crystal; theory; barrier height ΦBn [eV]
Ag(001) on YAlO3(010) (orthorhombic perovskite structure); ML-r2SCAN+rVV10 with HSE06 band edges; 4.17
La(111)–olivine-structured BeAl2O4(100) interface; ML-r2SCAN+rVV10 with HSE06 band edges; 3.86
Zr(0001)–fluorite-structured PbF2(111) interface; ML-r2SCAN+rVV10 with HSE06 band edges; 2.02
Be(0001)–wolframite-structured MgWO4(010) interface; ML-r2SCAN+rVV10 with HSE06 band edges; 1.02
Bi(0001) on CaO(001) (rock salt structure); ML-r2SCAN+rVV10 with HSE06 band edges; 3.65
Rh(001)–Li-ended γ-LiAlO2-structured LiAlO2(101) interface; ML-r2SCAN+rVV10 with HSE06 band edges; 2.84
Ta(110)–litharge-structured PbO(001) interface; ML-r2SCAN+rVV10 with HSE06 band edges; 0.52
Ag(111)–orthorhombic perovskite-structured NaTaO3(001) interface; ML-r2SCAN+rVV10 with HSE06 band edges; 0.27